Surrogate-model predictions for materials that may not exist (not simulated directly):

compound & space group & system & method & remark & result \\
\hline
MgF2 (100) on a cubic GeTe (111) substrate & - & - & ML-r2SCAN+rVV10 with HSE06 band edges & - & hole barrier from MgF2 into GeTe -6.97 eV \\
rhombohedral intermetallic Ni2In3Zn & #160 & - & ML-r2SCAN, from the Fermi surface & - & ⟨ωp⟩ 6.02 eV \\
hexagonal La4Zn3O9 (lanthanum zinc oxide) & #185 & evaluated at temperature T = 300 K & ML-r2SCAN+U & - & isotope-pure lattice thermal conductivity (LTC) 2.12 W/m-K \\
non-crystalline SiSbSe (atomic ratio Si:Sb:Se = 10:15:75) & - & - & ML-r2SCAN+D3 & a learned potential made the glass & estimated Eg excluding tail states 1.41 eV \\
triclinic (PH4)2Rb3Al4VF22 & #1 & - & ML-HSE & - & ΔHf -2.70 eV/atom \\
BaZn2Si2O7 & Cmcm & H on O's site & ML-HSE & further charges may be stable & (+1/0) level relative to the valence band maximum 4.02 eV \\
KTa0.25Nb0.75O3/KTaO3 on LaAlO3(001) & - & - & an ML model of a dielectric-dependent hybrid with spin–orbit coupling & this method failed a lab check & hole barrier from KTa0.25Nb0.75O3 into KTaO3 0.19 eV \\
Cu/Ge (111) interface & - & - & ML-r²SCAN & - & interfacial energy 0.91 J/m² \\
rhenium in platinum at 900 K & - & - & ML-r²SCAN & - & GB segregation free energy 0.00 eV \\
cubic manganese metal (Mn) & #213 & germanium dissolved at low concentration & ML-r²SCAN & - & heat of solution with respect to the pure elemental solute -0.59 eV \\
monoclinic ReFe15P64 (rhenium iron phosphide) & #5 & native Fe interstitial & ML-HSE & further charges may be stable & (+1/0) level relative to the valence band maximum 0.85 eV \\
tetragonal BiIn4Te3 (bismuth indium telluride) & #139 & - & ML-r2SCAN+rVV10 & - & unscreened plasma frequency 5.65 eV \\
triclinic P36H30N4 & #2 & - & ML-HSE & - & estimated bandgap energy 2.56 eV \\
Cu2HgSiTe4 (001) on a Cu3TaTe4 (100) substrate & - & - & ML-r2SCAN+rVV10 with HSE06 band edges & - & hole barrier from Cu2HgSiTe4 into Cu3TaTe4 0.51 eV \\
hexagonal BeMo3O7 (beryllium molybdenum oxide) & #173 & - & ML-r2SCAN+U & without LO-TO splitting & maximum zone-center phonon frequency (no LO-TO splitting) 867 cm^-1 \\
orthorhombic TaV3C (tantalum vanadium carbide) & #62 & (101)-oriented surface & ML-r²SCAN & - & E_surf 3.05 J/m² \\
monoclinic SnSi2O5 & #5 & - & ML-r²SCAN & - & optical dielectric constant calculated with r2SCAN 3.37 \\
ScAl3N4 & Cm & Mg on Sc's site & ML-DD-RSH-CAM & further charges may be stable & (+1/0) level relative to the valence band maximum 0.52 eV \\
film of Ba2Nb5O9 (001) on Si (110) & - & - & ML-r2SCAN+rVV10 & this method failed a lab check & work of separation W_sep 1.27 J/m² \\
trigonal In2Zr2O5S2 & #163 & - & ML-r²SCAN & - & rigidity modulus 46.7 GPa \\
trigonal Zr4Au2C3 (zirconium gold carbide) & #164 & neutral C vacancy, under carbon-rich conditions & ML-r²SCAN & - & E_form 1.72 eV \\
non-crystalline Zr27.3Te6O66.7 & - & - & ML-r2SCAN with HSE06's shift & a learned potential made the glass; this method failed a lab check & estimated Tauc gap energy ET 4.29 eV \\
monoclinic YIn3O6 (yttrium indium oxide) & #11 & (100)-oriented surface & ML-r2SCAN+rVV10 & - & E_vac − E_VBM 6.16 eV \\
Ni13Ga5 & C2/m & - & ML-r²SCAN & - & unscreened plasma frequency 3.13 eV \\